Machine-learning estimates for materials that may not exist (not first-principles results):

ML-HSE predicts that F incorporated on the Se sublattice (F_Se) in bismuth triselenide (Pnma) (remark: further charges may be stable) has a transition level above valence band (+1/0) of 1.49 eV.
ML-r²SCAN with HSE06 band edges gives O vacancy in SrVO3Cl (Pnma) (remark: further charges may be stable) a transition level above valence band (+1/0) of 3.20 eV.
ML-HSE predicts that Mg incorporated on the Cu sublattice (Mg_Cu) in AuP2CuS4 (Cmc21) (remark: further charges may be stable) has a transition level above valence band (+1/0) of 1.67 eV.
ML-HSE predicts that S incorporated on the O sublattice (S_O) in barium metastannate (Pm-3m) (remark: further charges may be stable) has a transition level above valence band (+1/0) of 0.88 eV.